Note: every value here is a machine-learned estimate of the named method's result; none was calculated or measured. Some random noise has been added.

Note on vanadium in an interstitial position next to calcium replacing boron in h-BN (P6₃/mmc): pair binding energy for neutral defects (> 0 is attractive) with surrogate HSE is about 6.21 eV.
The surrogate HSE value of the association energy for neutral pair from neutral constituents (positive means attraction) for a complex of a substitutional bromine impurity and manganese at an interstitial site ($\mathrm{Br_{C}}$–$\mathrm{Mn_{i}}$) in cubic carbon (C) (Fd$\bar{3}$m) is 2.34 eV.
[surrogate HSE] The complex binding energy for neutral defects (positive if bound) for the lithium interstitial next to the sulfur interstitial in cuprite cuprous oxide is 2.4 eV.
The surrogate HSE functional places the association energy for neutral defects (positive = bound) for the complex formed by C replacing Cu and interstitial Ag (C_Cu–Ag_i) in cuprite (Cu2O) at about 1.9 eV.
[surrogate HSE] The binding energy (positive if they attract) (between neutral defects) for a vacancy of In next to Pt on Zn's site in InGaZnO4 (P2/m, an ordered alloy) is 2.48 eV.
The table lists the surrogate HSE neutral-state binding energy for the 1NN complex of a single W vacancy with substitutional Br on the Se site in monolayer WSe₂ as 1.83 eV.
According to surrogate HSE, the pair binding energy (neutral charge states, negative if unbound) for an added Nb atom on top of the layer with an adsorbed Zr atom as its nearest neighbour in monolayer MoTe₂ equals about 0.2 eV.
For the Au_Ti–Te_O center in anatase TiO2 (I41/amd), the association energy (positive means attraction) for neutral defects expected from surrogate HSE is 2.5 eV.
The table lists the surrogate HSE binding energy (drop in energy from two distant neutral defects to one neutral pair) for a defect pair in monolayer MoTe₂ with an extra W atom on the monolayer next to Al occupying one Te site as about 0.7 eV.
What does surrogate HSE give for the pairing energy for neutral defects (positive means attraction) of Ba incorporated on the Si sublattice adjacent to Bi incorporated on the N sublattice in β-silicon nitride (P63/m, No. 176)? 2.8 eV.
Applied to the (F_Te + S_Te) complex in ZnTe, surrogate HSE gives the E_bind for neutral pair from neutral constituents (positive if bound) as 0.4 eV.
Method: surrogate HSE; property: pair binding energy for neutral defects (isolated defects minus complex); structure: a nearest-neighbor C_Cu–Sᵢ pair in cuprite (cuprous oxide); value: about 1.3 eV.
Surrogate HSE predicts the association energy (energy released on pairing) for neutral defects for the antimony–gold complex (Sb_Te–Auᵢ) in zinc-blende ZnTe to be about 1.21 eV.
The pair binding energy for neutral pair from neutral constituents (energy released on pairing) that surrogate HSE assigns to Bi on O's site next to interstitial Cu in rhombohedral LaAlO3 (R-3c) is 2.95 eV.
With the surrogate HSE functional, the complex binding energy for neutral defects (positive = bound) for the C_In-O_P associate in ZB InP works out to 0.91 eV.
The pairing energy (positive if bound) for neutral defects for Va_{C}–Nb_{i} in zincblende SiC, according to surrogate HSE, is about 4.7 eV.
Based on surrogate HSE, the pair binding energy for neutral pair from neutral constituents (energy released on pairing) for Ti on La's site next to interstitial Na in rhombohedral LaAlO3 (R-3c) is estimated at about 3.39 eV.
Checked the surrogate HSE binding energy for neutral pair from neutral constituents (positive means attraction) for a strontium-for-indium substitution adjacent to interstitial chromium in zincblende indium phosphide and got 1.7 eV.
